# Neural-network predictions for real and hypothetical materials

Calculations on Pt(111) on YAlO3(010) (orthorhombic perovskite structure) with ML-r2SCAN+rVV10 with HSE06 band edges yield an n-type SBH of 4.62 eV. With ML-r2SCAN+rVV10 with HSE06 band edges, we obtain for Re(0001) on SrMoO4(112) (scheelite structure) an n-type SBH of 0.99 eV. With ML-r2SCAN+rVV10 with HSE06 band edges, we obtain for Ta2O5(110) with a TiAl(101) overlayer an n-type SBH of 0.75 eV. With ML-r2SCAN+rVV10 with HSE06 band edges, we obtain for AlF3(10−10) with a Pt3Sn(111) overlayer an n-type SBH of 2.71 eV. Calculations on Pd(111) on TiO2(110) (brookite structure) with ML-r2SCAN+rVV10 with HSE06 band edges yield an n-type SBH of 0.75 eV. Calculations on 4H-structured SiC(11−20) with a Cr(110) overlayer with ML-r2SCAN+rVV10 with HSE06 band edges yield an n-type SBH of 1.35 eV. With ML-r2SCAN+rVV10 with HSE06 band edges, we obtain for Y2SiO5(−111) with a Hf(0001) overlayer an n-type SBH of 1.98 eV. Calculations on ThO2(110) with a RuAl(110) overlayer with ML-r2SCAN+rVV10 with HSE06 band edges yield an n-type SBH of 2.94 eV. Calculations on Si2N2O(010) with a Cu(111) overlayer with ML-r2SCAN+rVV10 with HSE06 band edges yield an n-type SBH of 4.25 eV. With ML-r2SCAN+rVV10 with HSE06 band edges, we obtain for Bi(0001) on ZnTiO3(0001) (ilmenite structure) an n-type SBH of 2.25 eV. Calculations on Pb(111) on Sn-ended SrSnO3(010) (orthorhombic perovskite structure) with ML-r2SCAN+rVV10 with HSE06 band edges yield an n-type SBH of 0.73 eV. Calculations on corundum-structured In2O3(01−12) with a Bi(0001) overlayer with ML-r2SCAN+rVV10 with HSE06 band edges yield an n-type SBH of 0.05 eV.